These calculated values have been blurred a little, so none is exact

Formula & Symmetry & Case & Functional & Result \\
\hline
HfO2 & Pca21 & N on O's site next to Si on Hf's site & approximate HSE06 & transition level above valence band (+3/+1) 2.48 eV \\
bixbyite Sc2O3 & - & substitutional N on the O site in the first coordination shell of Mg at a site normally held by Sc & approximate HSE06 & equilibrium binding energy at the conduction band's bottom -0.39 eV \\